Provenance: each value below was estimated by a machine-learned model emulating the named method, and none was calculated or measured. Some random noise has been added.

We report the ML-estimated r2SCAN+rVV10 work of separation (relaxed, with the impurity staying on whichever surface gives the lower energy) for the Tl(0001)/Ti-ended 211 MAX-type Ti2AlN(0001) interface after the addition of N at 1.22 monolayer coverage (remark: this method has passed no lab check, and failed one on pairs that react) as about 1.23 J/m².
For the film-substrate work of separation (including relaxation, with the impurity remaining on the surface where it is more stable) for the Ta(110)/Sc2O3(110) (bixbyite structure) interface after the addition of B at an areal density of 11.7 nm^-2 (remark: not checked against measurements), the ML-estimated r2SCAN value is 1.75 J/m2.
The ML-estimated r2SCAN value of the relaxed adhesion energy (work per area to split the interface, minimized over which surface keeps the impurity) for the Cu(001)-on-TaB(111) (CrB structure) interface carrying Si at 11.7 atoms per nm² (remark: not checked against measurements) is 2.4 J/m².
Within the ML-estimated r2SCAN+rVV10 approximation, the relaxed work of adhesion for TiN(001)/WC-ended W2C(110) (ζ-Fe2N structure) with 2.5e14 B atoms per square centimetre between film and substrate (remark: this method has passed no lab check, and failed one on pairs that react) takes the value about 2.6 J/m².
ML-estimated r2SCAN puts the work of adhesion (energy per area to part the interface into relaxed surfaces, leaving the impurity where the energy is lower) for Cu3Au(111) on SrO(001) (rock salt structure) with 11.4 atoms/nm² of P where the two meet (remark: not checked against measurements) at 0.7 J/m².
According to ML-estimated r2SCAN, the interfacial work of separation for the interface between Ru(0001) and GeO2(0001) (quartz structure) containing C impurities at 1.1e15 cm⁻² (remark: not checked against measurements) equals 0.3 J/m2.
Modelling the Ru(0001)/δ-MoN-type MoN(10-10) junction incorporating 1.1e15 Mg atoms per square centimetre (remark: this method has passed no lab check, and failed one on pairs that react) with ML-estimated r2SCAN+rVV10, one finds that the relaxed work of adhesion is about 3.2 J/m².
The entry for a film of V(110) on NaF(001) (rock salt structure) with Si at 12.8 atoms per nm² at the interface (remark: this method failed a lab check: a work of adhesion's change between two substrates) records the ML-estimated r2SCAN+rVV10 interfacial work of separation (both surfaces relaxed, impurity retained by the one that binds it more strongly) as 0.29 J/m2.
For the Cr(110)-on-α-MoB-type WB(112) interface carrying Cl at an areal density of 13.0 nm^-2 (remark: not checked against measurements), the relaxed separation energy per unit area at the ML-estimated r2SCAN level of theory is 0.68 J/m².
In this work, the relaxed work of separation for tugarinovite-type MoO2(010) covered first with 1.12 ML of Cl and then with Al(111) (remark: this method has passed no lab check, and failed one on pairs that react) at the ML-estimated r2SCAN+rVV10 level is about 0.45 J/m².
Note that the ML-estimated r2SCAN relaxed interfacial work of separation for Ti-ended Mn5Si3-type Ti5Si3(0001) covered first with N at 8.4 atoms per nm² and then with Ag(001) (remark: not checked against measurements) is 0.7 J/m2.
Estimated work of separation after relaxation for an interface holding an amount of B equivalent to 0.57 ML between Bi(0001) and molybdenum disilicide-type MoSi2(110) (remark: this method has passed no lab check, and failed one on pairs that react) (ML-estimated r2SCAN+rVV10): 1.27 J/m2.
Here the relaxed work of adhesion for the Cr(110)/rock salt-type NbN(110) junction incorporating 4.2e14 B atoms per square centimetre (remark: not checked against measurements) is given by ML-estimated r2SCAN as 4.4 J/m².
For reference, the ML-estimated r2SCAN relaxed interfacial work of separation for Pd(111) in contact with ZnO(11-20) (wurtzite structure) across an interface containing 0.85 ML of N (remark: not checked against measurements) is about 0.1 J/m2.
